Surrogate-model predictions

compound & functional & remark & result \\
\hline
Pm-3m LaSn3(110) on P6/mmm LaZn5(0001) & ML-estimated r2SCAN+rVV10 & - & separation work 1.99 J/m^2 \\
P21212 Pd7Se4(010) on P63/mmc Li3As(10-11) & ML-estimated r2SCAN+rVV10 & this method failed a lab check: work of separation & separation work 1.81 J/m^2 \\
film of β-K2SO4(001) on cubic MgS(100) & ML-estimated r2SCAN+rVV10 & - & separation work 0.38 J/m^2 \\
film of CsCl-type ThTe(110) on rhombohedral B6As(10-11) & ML-estimated r2SCAN+rVV10 & this method failed a lab check: work of separation & separation work 2.69 J/m^2 \\
film of cubic Laves phase PrPt2(110) on AuCu3-type TmIn3(110) & ML-estimated r2SCAN+rVV10 & - & separation work 2.84 J/m^2 \\
Bi(0001)–WSi-ended W5Si3(110) interface & ML-estimated r2SCAN+rVV10 & this method has passed no lab check, and failed one on pairs that react & ideal work of separation (W_sep) 2.1 J/m^2 \\
film of cubic BAs(110) on cubic Rb2S(110) & ML-estimated r2SCAN+rVV10 & - & separation work 0.38 J/m^2 \\
film of hexagonal NbB2(10-11) on C40 TaGe2(10-11) & ML-estimated r2SCAN+rVV10 & - & separation work 2.25 J/m^2 \\